These calculated values have been blurred a little, so none is exact

formula & symmetry & system & theory & remark & result \\
\hline
HfO2 & Pca21 & interstitial Fe atoms, q = 0, polar orthorhombic, unpaired electrons: 2 & approximate r2SCAN & - & activation energy for migration (along [0 0 1]) 2 eV \\
bcc W & - & substitutional Zn on the W sublattice diffusing with a W vacancy & approximate r2SCAN & - & migration energy (in all three dimensions) 2.03 eV \\
GeO2 & - & Co atom at an interstitial site, q = +2, α-quartz, unpaired electrons: 3 & approximate HSE06 & - & diffusion barrier (along [0 0 1]) 0.1 eV \\
Ga2O3 & C2/m & calcium migration by the interstitial mechanism, β-phase, charge +2 & approximate r2SCAN & - & migration energy (along [0 1 0]) 0.28 eV \\
hexagonal La2O3 & - & W in interstitial configuration in charge state +2 & approximate HSE06 & - & migration energy (within the (0 0 1) plane) 1.91 eV \\
WC-type TaN & - & H interstitial & approximate r2SCAN & - & migration barrier (along [0 0 1]) 2.37 eV \\
CaF2 & Fm-3m & diffusing Ni interstitials in the +2 charge state, fluorite-type, unpaired electrons: 2 & approximate r2SCAN & - & diffusion barrier (in all three dimensions) 2.17 eV \\
SrTiO3 & I4/mcm & Cu atom at an interstitial site with charge +2, tetragonal, unpaired electrons: 1 & approximate r2SCAN & - & diffusion barrier (in all three dimensions) 1.41 eV \\
HfZrO4 & Pc & Mn in interstitial configuration carrying total charge 0, ordered ferroelectric, unpaired electrons: 1 & approximate HSE06 & If the spin changes on the way, to 3 unpaired electrons, the barrier in r2SCAN could be as low as 1.76 eV; If the spin changes on the way, to 3 unpaired electrons, the barrier in HSE06 could be as low as 1.50 eV & long-range migration barrier (along [1 0 0]) 2.1 eV \\
ZnO & P63mc & migration of interstitial Li, wurtzite, charge +1 & approximate r2SCAN & - & migration barrier (along [0 0 1]) 0.77 eV \\
rock-salt ZrN & - & Si_Zr–V_Zr pair & approximate r2SCAN & The lowest form has the vacancy as far from the guest as the definition allows, so they may repel, and be kept together only by the definition & activation energy for migration (in all three dimensions) 2.72 eV \\
YF3 & - & N(i) [-3], orthorhombic & approximate r2SCAN & r2SCAN's barrier changed by +0.31 eV from the smaller supercell to the larger, so it may not be converged in the cell's size & migration energy (along [0 0 1]) 1.3 eV \\
Cu2O & Pn-3m & interstitial nitrogen diffusion, cuprite, charge +1, unpaired electrons: 2 & approximate r2SCAN & - & migration barrier (in all three dimensions) 1.18 eV \\
InP & - & S_P–V_P pair [0], zinc-blende & approximate HSE06 & - & migration energy (in all three dimensions) 1.99 eV \\
AlAs & F-43m & Ti hopping via vacancies, zinc-blende, on Al's site, paired with a vacancy of Al, charge -2 & approximate r2SCAN & - & migration barrier (in all three dimensions) 1.96 eV \\
BeO & P63mc & interstitial Hf with charge +2, wurtzite & approximate r2SCAN & - & migration barrier (within the (0 0 1) plane) 2.5 eV \\